Estimates for ideal, clean interfaces

With ML-predicted r2SCAN+rVV10, we obtain for F-43m CuI(111)B on R3m Sb2TeSe2(0001) a work of separation of 0.28 J/m². Calculations on Imm2 Cu₂GeTe₃(010) deposited on P31c Ge₃N₄(101̄0) with ML-predicted r2SCAN+rVV10 (remark: this method failed a lab check: work of separation) yield a work of separation of 1.11 J/m².